A fitted model's guesses for materials that may not exist.

* IrTcTiW in P4mm, no. 99: ML-r²SCAN plasma frequency 4.55 eV
* In0.25Ga0.75N/In0.3125Al0.6875N on AlN(0001): ML-HSE06 + spin-orbit coupling (remark: this method failed a lab check) VBO (first layer − the second layer) 0.30 eV
* Nb3Se6Y in P6_322, no. 182, Nb diffusion via vacancies, ion charge: 2, path: the easiest: ML-r2SCAN+rVV10 on a learned potential's paths E_mig 2.25 eV
* monolayer HfSe2 on PtTe2: ML-r2SCAN+rVV10 with HSE06 band edges (remark: this method failed a lab check) Φ_Bn 0.22 eV